ML-DFT-r2SCAN predicts that Ge2GaSe3 (space group Cc) has a minimum lattice thermal conductivity κ_min of 0.397 W/(m·K).
ML-DFT-r2SCAN predicts that Hf5IrZn4 (space group P4/mmm) has a hydrostatic bulk modulus of 140 GPa.